Estimates for ideal, clean interfaces

{"compound": "TaP(001) [I4_1md] on a PaAs(100) [Fm-3m] substrate", "method": "ML-r2SCAN+rVV10", "work of separation [J/m^2]": 3.72}
{"compound": "Nb(110)–fluorite-type CoSi2(110) interface", "method": "ML-r2SCAN+rVV10", "remark": "this method has passed no lab check, and failed one on pairs that react", "work of separation [J/m^2]": 4.21}
{"compound": "Ca(111)–TaN(10−11) (ε-TaN type) interface", "method": "ML-r2SCAN+rVV10", "remark": "this method has passed no lab check, and failed one on pairs that react", "work of separation [J/m^2]": 2.28}
{"compound": "P63/mmc MoS2(0001) on Fd-3m Ge(111)", "method": "ML-r2SCAN+rVV10", "work of separation [J/m^2]": 0.47}
{"compound": "La(0001) [P6_3/mmc] on a TmAu(111) [Pm-3m] substrate", "method": "ML-r2SCAN+rVV10", "work of separation [J/m^2]": 2.24}
{"compound": "SrTl(100) [Pm-3m] on a ScSb(100) [Fm-3m] substrate", "method": "ML-r2SCAN+rVV10", "work of separation [J/m^2]": 1.22}
{"compound": "TiAl(101) [P4/mmm] on an AgGaTe2(101) [I-42d] substrate", "method": "ML-r2SCAN+rVV10", "remark": "this method failed a lab check: work of separation", "work of separation [J/m^2]": 1.56}
{"compound": "I4/mmm La2O2Te(103) on Fm-3m Li2Se(110)", "method": "ML-r2SCAN+rVV10", "work of separation [J/m^2]": 0.67}
{"compound": "Pa-3 ZnSe2(110) on R-3m RbTmS2(10-14)", "method": "ML-r2SCAN+rVV10", "work of separation [J/m^2]": 0.58}
{"compound": "TaNi2(001) [I4/mmm] on a TiSb2(101) [I4/mcm] substrate", "method": "ML-r2SCAN+rVV10", "work of separation [J/m^2]": 3.05}
{"compound": "Ta(110)–β-YF3-type YF3(010) interface", "method": "ML-r2SCAN+rVV10", "remark": "this method failed a lab check: a work of adhesion's change between two substrates", "work of separation [J/m^2]": 0.74}
{"compound": "R-3m RbTmS2(10-14) on C2/m SrBi2O4(100)", "method": "ML-r2SCAN+rVV10", "work of separation [J/m^2]": 0.38}